Learned estimates of DFT results for known or invented materials.

| Formula | Symmetry | System | Method | Remark | Result |
|---|---|---|---|---|---|
| Ta4Mg3O12F2 | I2_12_12_1, no. 24 | - | ML-r²SCAN | - | electron effective mass 1.28 electron masses |
| ScCu on GaSb(001) | - | - | ML-r²SCAN | - | interface energy -0.49 J/m² |
| Ni2MgDy3 | C2/m, no. 12 | - | ML-r²SCAN | 4f levels left out | estimated band gap 0.00 eV |
| Bi2Pd8Sb(100) slab | C2/m, no. 12 | - | ML-r²SCAN | - | adsorption energy of OH by r2SCAN 0.52 eV |
| monolayer SnS on As(01-12) | - | - | ML-r²SCAN+rVV10 with HSE06 band edges | this method failed a lab check | electron barrier 1.25 eV |
| In2Sc(110) slab | Cmmm, no. 65 | - | ML-r²SCAN+rVV10 | - | work function 4.14 eV |
| Fe3Zr4Ge | P4/mmm | (112) surface | ML-r²SCAN | - | surface energy 1.75 J/m² |
| BaGaAsO | P63mc | interstitial O, in the growth that favours it most | ML-r²SCAN with HSE06 band edges | further charges may be stable | formation energy with Fermi level in mid gap 1.74 eV |
| NiCeNa2F8 | P-1, no. 2 | - | ML-r²SCAN+U and HSE06 | - | electronic permittivity 2.40 |
| Sn2Cs2S3 | P-3m1, no. 164 | - | ML-r²SCAN+rVV10 | - | electron effective mass 0.44 electron masses |
| AlInZn3Se6 | R3, no. 146 | - | ML-r²SCAN | - | bulk modulus 43.7 GPa |
| Fm-3m SnTe(100) on Pnma Sb2S3(100) | - | - | ML-r²SCAN+rVV10 with HSE06 band edges | - | valence offset (film less substrate) 1.67 eV |
| AlY3N4 | R-3m, no. 166 | - | ML-r²SCAN | - | estimated band gap 0.91 eV |
| Sn7GeO16 | Immm | interstitial H | an ML model of the study of a defect (r²SCAN, against HSE06's band edges) | further charges may be stable | defect's formation energy in mid-gap, under the growth that favours it -0.55 eV |
| h-BN monolayer contacted by HfTe2 | - | - | ML-r²SCAN+rVV10 with HSE06 band edges | this method failed a lab check | electron barrier 3.75 eV |
| In2MgBrCl7 | P2_1/c, no. 14 | - | ML-r²SCAN+rVV10 | without LO-TO splitting | highest zone-center phonon 371 cm⁻¹ |
| Se-Sb-As-S glass (17 at.% Sb, 15 at.% As and 9 at.% S, balance Se) | - | - | ML-r²SCAN | a learned potential made the glass | static dielectric constant 16.6 |
| ScSi (scandium monosilicide) | Cmcm, no. 63 | Si vacancy migration, path: the easiest | ML-r²SCAN on a learned potential's paths | - | migration barrier 0.72 eV |
| bismuth tantalum aluminum oxide glass (Bi0.53Ta0.32Al0.15O1.82) | - | - | ML-r²SCAN | a learned potential made the glass | static dielectric constant 22.9 |
| Cu3AlEr2Na4P4O20 | P-1, no. 2 | - | ML-HSE | 4f levels left out | estimated band gap 3.28 eV |
| Ag3(O2)F2 | C2/m | neutral F vacancy, F-rich | ML-r²SCAN | - | formation energy 2.49 eV |
| CaHfO3/SrSnO3 heterojunction, strained to PbHf0.25Ti0.75O3 (001) | - | - | an ML model of a dielectric-dependent hybrid + spin-orbit coupling | this method failed a lab check | electron barrier from the first layer into the second -2.60 eV |
| zirconium silicon hafnium tantalum oxide glass (Zr0.33Si0.32Hf0.2Ta0.15O2.075) | - | - | ML-r²SCAN+rVV10 | a learned potential made the glass | Young's modulus 99 GPa |
| Mg2Zn3Cu5F20 | C2/m | - | ML-r²SCAN+U | - | electron effective mass 21.8 electron masses |